ML-r²SCAN+rVV10 predicts that Tl2PbCdBr6 [P1] has an estimated lowest direct bandgap including spin-orbit interaction of 2.81 eV.

ML-HSE06 hybrid DFT predicts that FrAgCu2Se2 [C2/m] has an estimated lowest direct bandgap including spin-orbit interaction of 2.66 eV.

ML-HSE06 hybrid DFT predicts that Zn4SiS6 [Cc] has an estimated lowest direct bandgap including spin-orbit interaction of 3.50 eV.

ML-HSE06 hybrid DFT predicts that K3La2BiSe6 [C2/m] has an estimated lowest direct bandgap including spin-orbit interaction of 2.84 eV.

ML-HSE06 hybrid DFT predicts that TmWO4Cl [P-1] (remark: 4f levels left out) has an estimated lowest direct bandgap including spin-orbit interaction of 4.95 eV.

ML-HSE06 hybrid DFT gives ordered Rb0.5K0.5TlTe2 [I422] an estimated lowest direct bandgap including spin-orbit interaction of 1.18 eV.

ML-HSE06 hybrid DFT predicts that Na4AgSi2Se6 [C2] has an estimated lowest direct bandgap including spin-orbit interaction of 1.42 eV.

ML-HSE06 hybrid DFT gives YFeTeO6 [P-31c] an estimated lowest direct bandgap including spin-orbit interaction of 3.98 eV.

ML-HSE06 hybrid DFT gives Ba8Al5BiTe4S13 [P-4m2] an estimated lowest direct bandgap including spin-orbit interaction of 1.91 eV.

ML-r2SCAN meta-GGA gives BiAcO2Se [Cm] an estimated lowest direct bandgap including spin-orbit interaction of 1.95 eV.

ML-r2SCAN meta-GGA gives Ag3In(AsO4)2 [C2/m] an estimated lowest direct bandgap including spin-orbit interaction of 1.01 eV.

ML-HSE06 hybrid DFT gives Ca2MgTe3 [Pnma] an estimated lowest direct bandgap including spin-orbit interaction of 2.26 eV.

ML-r²SCAN+rVV10 gives Rb2HgTiS4 [Fddd] an estimated lowest direct bandgap including spin-orbit interaction of 2.47 eV.

ML-HSE06 hybrid DFT predicts that Cs2RaHg3F14 [P1] has an estimated lowest direct bandgap including spin-orbit interaction of 1.71 eV.

ML-r²SCAN+rVV10 predicts that C18H16N2PtTe2 [Cc] has an estimated lowest direct bandgap including spin-orbit interaction of 1.58 eV.

ML-r²SCAN+rVV10 gives WTe4Br [C2/c] an estimated lowest direct bandgap including spin-orbit interaction of 0.62 eV.

ML-HSE06 hybrid DFT predicts that C12H9Br3ITaO [P-1] has an estimated lowest direct bandgap including spin-orbit interaction of 2.55 eV.

ML-HSE06 hybrid DFT predicts that Tl3Y2BiSe6 [C2/m] has an estimated lowest direct bandgap including spin-orbit interaction of 1.44 eV.

ML-r²SCAN+rVV10 predicts that Ga6Sb2As3P [P-4m2] has an estimated lowest direct bandgap including spin-orbit interaction of 0.30 eV.

ML-r2SCAN meta-GGA gives Cs5ThAlBr6O21 [P21/c] an estimated lowest direct bandgap including spin-orbit interaction of 2.50 eV.

ML-HSE06 hybrid DFT predicts that BaAgInTe3 [P21/m] has an estimated lowest direct bandgap including spin-orbit interaction of 0.79 eV.

ML-HSE06 hybrid DFT gives Pb3O2(SeO3) [Cmc21] an estimated lowest direct bandgap including spin-orbit interaction of 3.45 eV.

ML-HSE06 hybrid DFT gives CaSrSbI [Im-3] an estimated lowest direct bandgap including spin-orbit interaction of 1.88 eV.

ML-HSE06 hybrid DFT predicts that Hf3Zr2Tl10Se5S10 [P-4m2] has an estimated lowest direct bandgap including spin-orbit interaction of 1.92 eV.